# Approximate values from a learned model for known or invented materials (not first-principles results)

In0.25Ga0.75As0.75Sb0.25/Al0.8125In0.1875Sb interface, (001) orientation, at the in-plane lattice constant of InAs
functional: ML-HSE06 + spin-orbit coupling
remark: this method failed a lab check
E_v(In0.25Ga0.75As0.75Sb0.25) - E_v(In0.1875Al0.8125Sb): 0.04 eV

Al0.9375Ga0.0625As0.375Sb0.625/In0.6875Al0.3125As0.875Sb0.125 on GaAs(110)
functional: ML-HSE06 + spin-orbit coupling
remark: this method failed a lab check
E_v(Al0.9375Ga0.0625As0.375Sb0.625) - E_v(In0.6875Al0.3125As0.875Sb0.125): 0.07 eV

Cd0.125Zn0.875Se/MgTe0.0625S0.9375 interface, (110) orientation, at the in-plane lattice constant of Zn0.6875Cd0.3125Se
functional: ML-HSE06 + spin-orbit coupling
remark: this method failed a lab check
E_v(Zn0.875Cd0.125Se) - E_v(MgS0.9375Te0.0625): 0.79 eV

Ga0.5625In0.4375As/GaP0.1875As0.8125 interface, (001) orientation, at the in-plane lattice constant of GaAs
functional: ML-HSE06 + spin-orbit coupling
remark: this method failed a lab check
E_v(In0.4375Ga0.5625As) - E_v(GaAs0.8125P0.1875): 0.23 eV

In0.1875Al0.125Ga0.6875As0.5P0.5/In0.5Al0.375Ga0.125P interface, (001) orientation, at the in-plane lattice constant of GaAs
functional: ML-HSE06 + spin-orbit coupling
remark: this method failed a lab check
E_v(In0.1875Al0.125Ga0.6875As0.5P0.5) - E_v(In0.5Al0.375Ga0.125P): 0.42 eV

Ga0.875Al0.125As/InP0.875As0.125 interface, (001) orientation, at the in-plane lattice constant of GaAs
functional: ML-HSE06 + spin-orbit coupling
remark: this method failed a lab check
E_v(Al0.125Ga0.875As) - E_v(InAs0.125P0.875): 0.12 eV

Ge0.875Si0.125/Al0.25Ga0.75As0.5625Sb0.4375 interface, (110) orientation, at the in-plane lattice constant of ZnSe
functional: ML-HSE06 + spin-orbit coupling
remark: this method failed a lab check
E_v(Si0.125Ge0.875) - E_v(Al0.25Ga0.75As0.5625Sb0.4375): 0.08 eV

Si0.625Ge0.34375Sn0.03125/Ge0.375Si0.625 interface, (110) orientation, at the in-plane lattice constant of Ge
functional: ML-HSE06 + spin-orbit coupling
remark: this method failed a lab check
E_v(Si0.625Ge0.34375Sn0.03125) - E_v(Si0.625Ge0.375): 0.02 eV

In0.0625Al0.9375As0.5P0.5/ZnSe0.75S0.25 interface, (001) orientation, at the in-plane lattice constant of GaAs
functional: ML-HSE06 + spin-orbit coupling
remark: this method failed a lab check
E_v(In0.0625Al0.9375As0.5P0.5) - E_v(ZnS0.25Se0.75): 0.39 eV

Ga0.75In0.25P/GaAs interface, (001) orientation, at the in-plane lattice constant of InP
functional: ML-HSE06 + spin-orbit coupling
remark: this method failed a lab check
E_v(In0.25Ga0.75P) - E_v(GaAs): -0.30 eV

Al0.25In0.75P/Al0.625Ga0.375As0.5625Sb0.4375 interface, (110) orientation, at the in-plane lattice constant of GaP
functional: ML-HSE06 + spin-orbit coupling
remark: this method failed a lab check
E_v(In0.75Al0.25P) - E_v(Al0.625Ga0.375As0.5625Sb0.4375): -0.84 eV

Ga0.9375In0.0625As/GaAs interface, (001) orientation, at the in-plane lattice constant of GaAs
functional: ML-HSE06 + spin-orbit coupling
remark: this method failed a lab check
E_v(In0.0625Ga0.9375As) - E_v(GaAs): 0.03 eV

Ga0.1875Al0.8125Sb/Al0.875Ga0.125As0.3125Sb0.6875 interface, (001) orientation, at the in-plane lattice constant of GaSb
functional: ML-HSE06 + spin-orbit coupling
remark: this method failed a lab check
E_v(Al0.8125Ga0.1875Sb) - E_v(Al0.875Ga0.125As0.3125Sb0.6875): 0.13 eV

MgTe0.4375S0.5625/ZnTe0.625S0.375 interface, (001) orientation, at the in-plane lattice constant of GaAs
functional: ML-HSE06 + spin-orbit coupling
remark: this method failed a lab check
E_v(MgS0.5625Te0.4375) - E_v(ZnS0.375Te0.625): -0.52 eV

Hg0.25Cd0.75Se0.375Te0.625/Hg0.375Cd0.625Se0.5625Te0.4375 interface, (001) orientation, at the in-plane lattice constant of Zn0.5Cd0.5Te
functional: ML-HSE06 + spin-orbit coupling
remark: this method failed a lab check
E_v(Hg0.25Cd0.75Se0.375Te0.625) - E_v(Hg0.375Cd0.625Se0.5625Te0.4375): 0.07 eV

Cd0.8125Hg0.1875Te/MgTe interface, (001) orientation, at the in-plane lattice constant of MgS0.125Se0.0625Te0.8125
functional: ML-HSE06 + spin-orbit coupling
remark: this method failed a lab check
E_v(Hg0.1875Cd0.8125Te) - E_v(MgTe): 0.88 eV

In0.5625Al0.25Ga0.1875As/InP interface, (001) orientation, at the in-plane lattice constant of AlAs
functional: ML-HSE06 + spin-orbit coupling
remark: this method failed a lab check
E_v(In0.5625Al0.25Ga0.1875As) - E_v(InP): 0.36 eV

AlAs/Ga0.4375In0.5625As interface, (001) orientation, at the in-plane lattice constant of In0.6875Ga0.3125As
functional: ML-HSE06 + spin-orbit coupling
remark: this method failed a lab check
E_v(AlAs) - E_v(In0.5625Ga0.4375As): -0.36 eV

Zn0.0625Cd0.9375Te/MgTe on GaSb(001)
functional: ML-HSE06 + spin-orbit coupling
remark: this method failed a lab check
E_v(Zn0.0625Cd0.9375Te) - E_v(MgTe): 0.79 eV

AlSb0.5As0.5/In0.125Al0.875As0.8125Sb0.1875 interface, (001) orientation, at the in-plane lattice constant of InP
functional: ML-HSE06 + spin-orbit coupling
remark: this method failed a lab check
E_v(AlAs0.5Sb0.5) - E_v(In0.125Al0.875As0.8125Sb0.1875): 0.17 eV

Hg0.125Zn0.5Mg0.375S0.6875Se0.3125/In0.25Al0.75As0.375P0.625 interface, (001) orientation, at the in-plane lattice constant of GaAs
functional: ML-HSE06 + spin-orbit coupling
remark: this method failed a lab check
E_v(Hg0.125Zn0.5Mg0.375S0.6875Se0.3125) - E_v(In0.25Al0.75As0.375P0.625): -0.86 eV

Ge0.1875Si0.8125/Sn0.125Si0.875 interface, (001) orientation, at the in-plane lattice constant of Si0.5Ge0.5
functional: ML-HSE06 + spin-orbit coupling
remark: this method failed a lab check
E_v(Si0.8125Ge0.1875) - E_v(Si0.875Sn0.125): -0.14 eV

In0.5Ga0.5As/ZnSe on GaAs0.6875Sb0.3125(001)
functional: ML-HSE06 + spin-orbit coupling
remark: this method failed a lab check
E_v(In0.5Ga0.5As) - E_v(ZnSe): 0.85 eV

In0.5Al0.5As0.125P0.875/GaSb0.375P0.625 interface, (110) orientation, at the in-plane lattice constant of In0.625Al0.375As
functional: ML-HSE06 + spin-orbit coupling
remark: this method failed a lab check
E_v(In0.5Al0.5As0.125P0.875) - E_v(GaP0.625Sb0.375): -0.79 eV